an ML model of a dielectric-dependent hybrid with spin–orbit coupling predicts that the KNb0.75Sb0.25O3/CaSnO3 interface on a (001) SrTiO3 substrate (remark: this method failed a lab check) has an electron barrier from the first layer into the second of 1.46 eV.
ML-r2SCAN gives rhombohedral CaPa6S8 (R-3) a predicted band gap of 0.00 eV.
ML-r2SCAN+rVV10 with HSE06 band edges predicts that monolayer BiOCl on TaN(110) (remark: this method failed a lab check) has an electron barrier of -0.07 eV.
ML-r2SCAN predicts that Mo3Si on a GaSb(001) substrate has an interface energy of 1.53 J/m².
ML-r2SCAN+rVV10 with HSE06 band edges gives monolayer antimonene supported on Pt(100) (remark: this method failed a lab check) an electron barrier of 0.99 eV.
ML-r2SCAN with HSE06's shift predicts that amorphous Al47Mg25Hf16Co12 oxide (remark: a learned potential made the glass; this method failed a lab check) has a predicted Tauc gap of 4.72 eV.
ML-r2SCAN+rVV10 predicts that monoclinic Sn2SeTe (Cm) has a hole mass of 0.180 m_e.
ML-r2SCAN+rVV10 predicts that orthorhombic C5H3N3 (P212121) has a predicted band gap of 3.64 eV.
ML-r2SCAN+rVV10 with HSE06 band edges gives a R3m InSe(0001)/I-42d CuBS2(101) stack a valence offset (film less substrate) of -0.36 eV.
ML-r2SCAN with HSE06 band edges gives YGe on diamond(001) (remark: this method failed a lab check) an electron barrier of 4.36 eV.
ML-r2SCAN gives orthorhombic Ba5N4Se (Imm2) an electronic permittivity by r2SCAN of 6.97.
ML-HSE06 with spin–orbit coupling gives the InAs0.1875P0.3125Sb0.5/In0.5625Al0.4375As0.4375Sb0.5625 interface on a (001) GaSb substrate (remark: this method failed a lab check) a hole barrier from the first layer into the second of 0.15 eV.
ML-r2SCAN+U gives the (10-11) surface of CrThSbO6 (P-31c) a surface energy of 1.44 J/m².
ML-r2SCAN predicts that monoclinic Sr2LaBiO6 (P21) has a formation energy of -2.58 eV per atom.
ML-r2SCAN+rVV10 predicts that P42/mnm MgF2(110) grown on R-3m RbNdS2(10-14) (remark: this method failed a lab check) has a work of separation of 0.50 J/m².
ML-r2SCAN gives amorphous Fe62Ni10B28 (at.%) (remark: a learned potential made the glass) a density of 7.32 g/cm³.
ML-r2SCAN gives tetragonal Eu5Pb3 (I4/mcm) a bulk modulus of 31.4 GPa.
ML-r2SCAN predicts that tetragonal La3Zn2CdW2N9 (P42nm) has a hole mass of 1.40 m_e.
ML-r2SCAN+rVV10 gives monoclinic K2RbBiBr6 (P21/c) a hole mass of 9.3 m_e.
ML-r2SCAN gives trigonal Ba3CaTi2O8 (P-3m1) (remark: without LO-TO splitting) a highest zone-center phonon of 852 cm⁻¹.
ML-r2SCAN gives orthorhombic HfZrCo2 (Cmcm) (remark: without LO-TO splitting) a highest zone-center phonon of 232 cm⁻¹.
ML-r2SCAN gives Zr3NiV2Se3 (P-62m) a bulk modulus of 128 GPa.
ML-LDA predicts that the (0001) surface of Fe5Si (P-3m1) has a surface energy of 3.00 J/m².
ML-r2SCAN+rVV10 gives R-3m RbLaS2(10-14) grown on Pca21 Bi2MoO6(110) (remark: this method failed a lab check) a work of separation of 0.69 J/m².